Machine-learning estimates (not calculations):

[ML-r2SCAN+rVV10] La3SbSe6 (No. 11): predicted direct-gap volume deformation potential aV = 1.05 eV
[ML-r2SCAN meta-GGA] Co2NbScSb2 (No. 82): predicted direct-gap volume deformation potential aV = -0.97 eV
[ML-r2SCAN+rVV10] Sn2SrMgP4 (No. 82): predicted direct-gap volume deformation potential aV = -2.52 eV
[ML-r2SCAN+U] Ti3Lu2Cs2O10 (No. 15): predicted direct-gap volume deformation potential aV = -0.62 eV
[ML-r2SCAN+U] ScNi2SbO6 (No. 146): predicted direct-gap volume deformation potential aV = -3.74 eV
[ML-r2SCAN meta-GGA] LaScB2O6 (No. 36): predicted direct-gap volume deformation potential aV = -3.80 eV
[ML-r2SCAN meta-GGA] Al2MgGeP4 (No. 82): predicted direct-gap volume deformation potential aV = 1.28 eV
[ML-r2SCAN+rVV10] C18H12ZnITe6S2 (P-1): predicted direct-gap volume deformation potential aV = 0.30 eV